# Learned estimates of DFT results for known or invented materials

With ML-r²SCAN, we obtain for CaRh2Sc (I4_132) a free-carrier plasma frequency of 4.5 eV.